Calculated results with some random noise added

When gallium incorporated on the hafnium sublattice paired with lanthanum incorporated on the zirconium sublattice (Ga_Hf–La_Zr) in HfZrO4 (space group #7) (ordered arrangement of the alloy atoms) is calculated with approximate HSE06 (remark: some electrons of Ga_Hf–La_Zr(-4) may be the host's own; the host may rearrange around Ga_Hf–La_Zr(-4); some electrons of Ga_Hf(-3) may be the host's own; the host may rearrange around Ga_Hf(-3)), the binding energy (energy cost of separating the pair) for Ga_Hf′′′ + La_Zr′ -> (Ga_Hf-La_Zr)′′′′ is -0.27 eV.